Machine-learning estimates, not calculations

According to estimated r2SCAN+rVV10, the Na(110)/C(111) (diamond structure) interface (remark: this method failed its lab check) has a W_sep of 0.9 J/m².
At the estimated r2SCAN+rVV10 level, orthorhombic CuSe2(101) grown on trigonal Ti6O(0001) shows a W_sep of 4.2 J/m².
At the estimated r2SCAN+rVV10 level, the Sb(0001)/IrO2(100) (rutile type) interface (remark: this method has passed no lab check, and failed one on pairs that react) shows a W_sep of 1.3 J/m².
According to estimated r2SCAN+rVV10, P63/mcm Zr5Si3(0001) on Pnma YCuS2(001) (remark: this method failed a lab check: work of separation) has a W_sep of 1.6 J/m².
According to estimated r2SCAN+rVV10, Immm K2PtS2(001) on P2/c InNbO4(010) has a W_sep of 0.5 J/m².
At the estimated r2SCAN+rVV10 level, tetragonal GeO2(110) grown on cubic Cs2GeF6(110) shows a W_sep of 0.4 J/m².
At the estimated r2SCAN+rVV10 level, tetragonal MoB(001) grown on cubic AlP(110) (remark: this method failed a lab check: work of separation) shows a W_sep of 1.9 J/m².
According to estimated r2SCAN+rVV10, hexagonal YCu5(0001) grown on rhombohedral ZnSnF6(01-12) (remark: this method failed a lab check: work of separation) has a W_sep of 1.4 J/m².
According to estimated r2SCAN+rVV10, Fd-3m LaRu2(110) on Fm-3m TiC(100) has a W_sep of 3.1 J/m².
According to estimated r2SCAN+rVV10, hexagonal Mg(10-10) grown on cubic ZrRu(100) has a W_sep of 3.5 J/m².
At the estimated r2SCAN+rVV10 level, cubic Co2MnGe(110) grown on cubic NbO(100) shows a W_sep of 4.1 J/m².
At the estimated r2SCAN+rVV10 level, monoclinic CuAl(10-1) grown on orthorhombic YGe3(010) shows a W_sep of 2.6 J/m².
At the estimated r2SCAN+rVV10 level, tetragonal Mo5Ge3(100) grown on tetragonal WSi2(001) shows a W_sep of 2.7 J/m².
At the estimated r2SCAN+rVV10 level, I-42d SiO2(001) on R-3m KLaTe2(10-14) shows a W_sep of 1.5 J/m².
At the estimated r2SCAN+rVV10 level, rhombohedral HgIn(10-14) grown on hexagonal Be(10-10) shows a W_sep of 1.7 J/m².
According to estimated r2SCAN+rVV10, orthorhombic Cu2GeTe3(010) grown on orthorhombic K2Se3(100) (remark: this method failed a lab check: work of separation) has a W_sep of 0.6 J/m².